Learned estimates of DFT results for possibly hypothetical materials.

We ran ML-DFT (r2SCAN) on Ra4AlTaO8 (space group Cmmm) and found that its lattice vibrational free energy at 600 K is -100 meV/atom.